{"formula": "orthorhombic Ga5TiSn2", "sg": "Amm2", "xc": "ML-r²SCAN", "elastic constant (C66) [GPa]": 38.1}
{"formula": "orthorhombic VW2B4", "sg": "Immm", "xc": "ML-r²SCAN", "elastic constant (C66) [GPa]": 255.0}
{"formula": "triclinic SnTi3O8", "sg": "P-1", "xc": "ML-r²SCAN", "elastic constant (C66) [GPa]": 101.8}
{"formula": "tetragonal Y2Mg4In16As15N2", "sg": "I41/amd", "xc": "ML-r²SCAN", "elastic constant (C66) [GPa]": 28.8}
{"formula": "tetragonal Sc4RhIr3", "sg": "I4/mmm", "xc": "ML-r²SCAN", "elastic constant (C66) [GPa]": 69.7}
{"formula": "orthorhombic BaAg2ZrO4", "sg": "I222", "xc": "ML-r²SCAN+rVV10 and r²SCAN", "elastic constant (C66) [GPa]": 34.5}
{"formula": "monoclinic Hf2Te2S", "sg": "P21/m", "xc": "ML-r²SCAN", "elastic constant (C66) [GPa]": 37.4}
{"formula": "orthorhombic P3N3Br3F3", "sg": "Cmc21", "xc": "ML-r²SCAN+rVV10", "elastic constant (C66) [GPa]": 7.7}
{"formula": "monoclinic Pd6PtAg2", "sg": "C2/m", "xc": "ML-r²SCAN", "elastic constant (C66) [GPa]": 71.6}
{"formula": "AlRhPd2", "sg": "P4mm", "xc": "ML-r²SCAN", "elastic constant (C66) [GPa]": 63.3}
{"formula": "monoclinic Ba4Fe2Pt5", "sg": "P2/m", "xc": "ML-r²SCAN", "elastic constant (C66) [GPa]": 24.0}
{"formula": "monoclinic Mg2HfTaN4", "sg": "P2/m", "xc": "ML-r²SCAN", "elastic constant (C66) [GPa]": 171.9}
{"formula": "OsCoAs", "sg": "P4/nmm", "xc": "ML-r²SCAN", "elastic constant (C66) [GPa]": 107.4}
{"formula": "orthorhombic USeS", "sg": "Pnma", "xc": "ML-r²SCAN", "elastic constant (C66) [GPa]": 50.4}
{"formula": "monoclinic Sc5C3As", "sg": "C2/m", "xc": "ML-r²SCAN", "elastic constant (C66) [GPa]": 68.5}
{"formula": "monoclinic BaCu3As2", "sg": "C2/m", "xc": "ML-r²SCAN", "elastic constant (C66) [GPa]": 26.8}